Machine-learning estimates, not calculations

At the estimated r²SCAN+rVV10 level, a rhombohedral NaYS₂(101̄4)/tetragonal BaTe₃(001) junction shows a work of separation W_sep of 0.3 J/m^2.
At the estimated r²SCAN+rVV10 level, a tetragonal BaTiO₃(100)/perovskite YScO₃(001) junction shows a work of separation W_sep of 1.61 J/m^2.
At the estimated r²SCAN+rVV10 level, a 413 MAX phase AlTi₄N₃(0001)/CsCl-type NdHg(111) junction shows a work of separation W_sep of 2.75 J/m^2.
According to estimated r²SCAN+rVV10, a δ-NbN(100)/cubic Sc₃InN(100) junction has a work of separation W_sep of 3.98 J/m^2.